## SnSe (010) (Cmcm)/rhombohedral Sb2Te3 (0001) interface
ML-r²SCAN+rVV10 results
minimum interfacial distance: 3.57 Å

## Fm-3m CaF2(111) on P21/m Zn3Mo2O9(001)
ML-r²SCAN+rVV10 results
minimum interfacial distance: 2.00 Å

## fluorite-type PtIn2 (110)/cubic GeTe (100) interface
ML-r²SCAN+rVV10 results
minimum interfacial distance: 2.62 Å

## Fm-3m CaTe(100) on Pn-3m SiC2N4(100), fit 2
ML-r²SCAN+rVV10 results
minimum interfacial distance: 2.30 Å